According to ML-r2SCAN, hexagonal CaIn6Ni4 [P-6m2] has a ΔE_f of -0.23 eV atom⁻¹.
At the ML-HSE06 level, a fluorine dopant on an oxygen site in rhombohedral ZnSnO3 (zinc metastannate) [R-3] (remark: further charges may be stable) shows a (+1/0) level relative to the valence band maximum of 3.37 eV.
According to ML-r²SCAN+rVV10, trigonal Ga3Te6Y [P-31c] (temperature: 300) has a mean κ_lat at 300 K with no phonon–isotope scattering (r2SCAN phonon BTE) of 1.44 W/m·K.
According to ML-r²SCAN+rVV10 with HSE06 band edges, a film of LaYO3 (100) (Pnma) on BaAl2O4 (0001) (P6_322) has a valence-band edge of the film above that of the substrate of 0.74 eV.
At the ML-HSE06 with spin–orbit coupling level, the Cd0.6875Zn0.3125Se–InAs heterointerface (substrate: ZnS0.0625Te0.9375(001)) (remark: this method failed a lab check) shows a conduction-band edge of the second layer above that of the first layer of -0.39 eV.
At the ML-r2SCAN level, the tetragonal Mn4Ni2Pd3Pt (001) surface [P-4] shows a work function φ of 4.43 eV.
According to ML-r²SCAN+rVV10 with HSE06 band edges, Hf (0001) (P6_3/mmc) on a FeSe2 (101) (Pnnm) substrate (remark: this method failed a lab check) has an electron injection barrier of 0.98 eV.
At the ML-r²SCAN+rVV10 with HSE06 band edges level, a germanium interstitial in orthorhombic As2Cs2Ge [Ibam] (under the most favorable growth conditions for the defect) (remark: further charges may be stable) shows a ΔH_f (E_F = E_VBM + E_g/2) of 1.83 eV.
At the ML-r²SCAN+U level, Ruddlesden-Popper Co3Nd4O10 [P2_1/c] (remark: 4f levels left out) shows an estimated energy band gap of 0.04 eV.
According to ML-r²SCAN on a learned potential's paths, niobium vacancy migration in hexagonal Bi2Hf6Nb [P-62m] (path: the easiest) has an activation energy for migration of 1.86 eV.
According to ML-r²SCAN+rVV10, Ir(111) on IrO2(101) (rutile structure) (remark: this method failed a lab check) has a W_sep of 2.76 J m⁻².
According to ML-r²SCAN with HSE06's shift, glassy Ge0.37As0.11Sb0.21Se0.31 (remark: a learned potential made the glass; this method failed a lab check) has an estimated E_Tauc of 0.48 eV.
At the ML-r2SCAN level, tetragonal Ca2InPt4Y3 [P-4m2] shows a shear modulus of elasticity of 20.9 GPa.
According to ML-r2SCAN, the tetragonal N5ThY4 (001) surface [I4/mmm] has a surface energy of 1.07 J m⁻².
At the ML-r²SCAN+U level, monoclinic Fe2KMg4O10V2 [C2/m] shows a ΔE_f of -2.50 eV atom⁻¹.
At the ML-r2SCAN level, orthorhombic Se5Sr2Te [Cmm2] shows an electron effective mass m* of 0.31 m_e.